Estimates for ideal, clean interfaces

At the surrogate r2SCAN+rVV10 level, V₂C(110) with a LaMg₂(110) overlayer shows a work of separation (WoS) of 2.91 J/m².
At the surrogate r2SCAN+rVV10 level, RbMnF₃(100) with a CaCd₂As₂(101̄1) overlayer shows a work of separation (WoS) of 0.79 J/m².
According to surrogate r2SCAN+rVV10, InAs(110) with a cubic CuI(100) overlayer has a work of separation (WoS) of 0.41 J/m².
At the surrogate r2SCAN+rVV10 level, Ca₃PN(110) with an Ag₂SO₄(011) overlayer shows a work of separation (WoS) of 1.94 J/m².
According to surrogate r2SCAN+rVV10, Cmcm NaAlF4(010) on P-3m1 SrMg2N2(0001) has a work of separation (WoS) of 0.31 J/m².
At the surrogate r2SCAN+rVV10 level, ZnTe(111)B with a MgB₂(101̄1) overlayer (remark: this method failed a lab check: work of separation) shows a work of separation (WoS) of 0.81 J/m².
According to surrogate r2SCAN+rVV10, Pm-3m ThRh3(110) on P63/mmc MnSb(10-10) has a work of separation (WoS) of 3.5 J/m².
According to surrogate r2SCAN+rVV10, InTaO₄(110) with a ZnO(112̄0) overlayer has a work of separation (WoS) of 1.12 J/m².
At the surrogate r2SCAN+rVV10 level, Pnma NiSi(001) on I4/mmm HfH2(101) shows a work of separation (WoS) of 2.8 J/m².
At the surrogate r2SCAN+rVV10 level, C2/m NbAs2(001) on Fddd TiGe2(001) shows a work of separation (WoS) of 2.84 J/m².
According to surrogate r2SCAN+rVV10, P42/mnm SnO2(110) on Fdd2 PdF4(100) has a work of separation (WoS) of 1.23 J/m².
According to surrogate r2SCAN+rVV10, Ca(111) with a Zr(0001) overlayer has a work of separation (WoS) of 1.91 J/m².
At the surrogate r2SCAN+rVV10 level, CuGaS₂(110) with a Ra(110) overlayer (remark: this method failed a lab check: work of separation) shows a work of separation (WoS) of 1.54 J/m².
At the surrogate r2SCAN+rVV10 level, Fddd TiSi2(111) on C2/m AlNbO4(20-1) (remark: this method failed a lab check: work of separation) shows a work of separation (WoS) of 0.55 J/m².
At the surrogate r2SCAN+rVV10 level, V(110) on RuSi(110) (caesium chloride structure) (remark: this method has passed no lab check, and failed one on pairs that react) shows an interfacial cleavage energy of 4.65 J/m².
According to surrogate r2SCAN+rVV10, P4/nmm CuMnAs(100) on Fm-3m LuS(100) has a work of separation (WoS) of 1.58 J/m².
At the surrogate r2SCAN+rVV10 level, I4/mmm Gd2BiO2(001) on P-3m1 Ag2F(10-10) shows a work of separation (WoS) of 3.24 J/m².
According to surrogate r2SCAN+rVV10, the Pt₃Sn(111)/tetragonal zirconia-type ZrO₂(101) interface (remark: this method failed a lab check: a work of adhesion's change between two substrates) has an interfacial cleavage energy of 0.93 J/m².
According to surrogate r2SCAN+rVV10, the Co(0001)/β-gallia-type Ga₂O₃(010) interface (remark: this method failed a lab check: a work of adhesion's change between two substrates) has an interfacial cleavage energy of 2.11 J/m².
According to surrogate r2SCAN+rVV10, Pm-3m VRh3(110) on Fm-3m BaO(100) (remark: this method failed a lab check: work of separation) has a work of separation (WoS) of 1.91 J/m².
At the surrogate r2SCAN+rVV10 level, InP(110) with a NbP(101) overlayer (remark: this method failed a lab check: work of separation) shows a work of separation (WoS) of 1.91 J/m².
According to surrogate r2SCAN+rVV10, Pnma SrSnO3(101) on F-43m CdS(100) has a work of separation (WoS) of 1.36 J/m².
According to surrogate r2SCAN+rVV10, HfSiO₄(110) with a RbN₃(112) overlayer has a work of separation (WoS) of 0.61 J/m².
According to surrogate r2SCAN+rVV10, Mg(0001) on Hf-ended SrHfO3(010) (orthorhombic perovskite structure) (remark: this method failed a lab check: a work of adhesion's change between two substrates) has an interfacial cleavage energy of 0.81 J/m².
According to surrogate r2SCAN+rVV10, LaAsTe(101) with a SrHg(100) overlayer (remark: this method failed a lab check: work of separation) has a work of separation (WoS) of 1.1 J/m².
According to surrogate r2SCAN+rVV10, Fe₃O₄(110) with a Pt(110) overlayer has a work of separation (WoS) of 3 J/m².
According to surrogate r2SCAN+rVV10, the Ru(0001)/baddeleyite-type ZrO₂(001) interface (remark: this method failed a lab check: a work of adhesion's change between two substrates) has an interfacial cleavage energy of 1.69 J/m².
According to surrogate r2SCAN+rVV10, Fm-3m Pb(111) on P63/mmc V2AlC(0001) has a work of separation (WoS) of 2.78 J/m².
At the surrogate r2SCAN+rVV10 level, Cmcm YSi(001) on Fm-3m ThN(100) shows a work of separation (WoS) of 1.45 J/m².
According to surrogate r2SCAN+rVV10, Pm-3m NdCd(110) on P63mc ZnO(11-20) (remark: this method failed a lab check: work of separation) has a work of separation (WoS) of 2.22 J/m².
According to surrogate r2SCAN+rVV10, HoRh(110) with a Pd(110) overlayer has a work of separation (WoS) of 3.9 J/m².
According to surrogate r2SCAN+rVV10, Ta(110) with a Li(100) overlayer has a work of separation (WoS) of 1.97 J/m².